Machine-learning estimates for known or invented materials

CsCaCeNdAgTe5 (#15) by ML-r2SCAN+rVV10 -> cohesive energy per atom 4.21 eV atom⁻¹
LaS (100) on cubic TaN (100) by ML-r2SCAN+rVV10 -> contact potential difference Φ(LaS) − Φ(TaN) -1.07 eV
VPd12Pt3 (P4/mmm) by ML-r²SCAN -> maximum Drude plasma frequency 4.50 eV
SrRu5P3 (Cmcm) by ML-r²SCAN -> maximum local spin magnetic moment μ_spin within a sphere 0.43 Bohr magnetons
BaLaAgS3 (#11) by ML-r2SCAN+rVV10 -> predicted dE_g^dir/d ln V 1.34 eV
Y4SrTe2Se (#10) by ML-r2SCAN+rVV10 -> mean acoustic wave velocity 2.69 km/s
Co2SiGeO6 (#2) by ML-r2SCAN+U and HSE06 -> electronic polarizability 11.0 Å³ per formula unit
Ca2GdRe2Ge2 (#5) by ML-r²SCAN -> absorptive part of the interband relative permittivity at 5 eV 7.80
HfCrNi (#74) by ML-r²SCAN -> absorptive part of the interband relative permittivity at 1.25 eV 36.9
Mg5Au6 (Immm) by ML-r²SCAN -> absorptive part of the interband relative permittivity at 3 eV 3.91
Ni3MnSe4 (#5) by ML-r²SCAN -> bulk resistivity × electron mean free path 39.7 ×10⁻¹⁶ Ω m²
KZnInSe3 (Cmcm) by ML-r2SCAN shifted to the HSE06 gap -> static refractive index n(0) 2.48
CaNbO3Cl (#62) by ML-r²SCAN -> zero-point energy (ZPE) 58.9 meV atom⁻¹
Pb12Ti11MoO35F (#99), temperature: 300 K by ML-r²SCAN -> isochoric heat capacity per unit volume 2.47 MJ/(m³ K)
YIr2 (110) on W2Ca (110) [I4/mcm] by ML-r2SCAN+rVV10 -> contact potential difference Φ(YIr2) − Φ(W2Ca) 1.20 eV
TaNbO4 (I41md) by ML-PBEsol+U -> second-order elastic constant C66 35.2 GPa